Surrogate-model predictions

{"compound": "rutile TiO2", "system": "aluminum replacing a titanium atom paired with tin replacing a titanium atom", "method": "estimated HSE06", "neutral binding energy [eV]": -0.02}
{"compound": "zinc-blende BAs", "system": "F in place of one As atom next to interstitial Cl", "method": "surrogate HSE06", "remark": "shallow levels aren't counted", "transition level above valence band (0/-1) [eV]": 1.25}
{"compound": "wurtzite GaN", "system": "Y_Ga-Zn_Ga complex", "method": "ML-HSE06", "complex binding energy for total charge -1 [eV]": 0.05}
{"compound": "wurtzite ZnO", "space_group": "P63mc", "system": "single Zn vacancy adjacent to the Se-on-O substitution", "method": "ML-estimated HSE06", "fixed-charge binding energy for Se_O(0) + v_Zn(-2) → Se_O–v_Zn(-2) [eV]": 1.01}
{"compound": "3C-SiC", "system": "interstitial N beside substitutional Ca on the C sublattice", "method": "ML-estimated HSE06", "remark": "shallow levels aren't counted", "ε(+2/+1) − E_V [eV]": 0.53}
{"compound": "Si", "system": "interstitial Cr atoms with charge -1, diamond-cubic", "method": "estimated r2SCAN", "kinetic barrier to long-range diffusion [eV]": 0.78}
{"compound": "zinc-blende GaAs", "space_group": "F-43m", "system": "F interstitial and F at an interstitial site side by side", "method": "ML-estimated HSE06", "stabilization energy of the pair in F_i(-1) + F_i(-1) → F_i–F_i(-2) [eV]": -0.1}
{"compound": "ferroelectric orthorhombic HfO2", "system": "nearest-neighbour configuration of one H atom in an interstitial position and W occupying one Hf site", "method": "ML-estimated HSE06", "binding energy of the +1 complex [eV]": 0.14}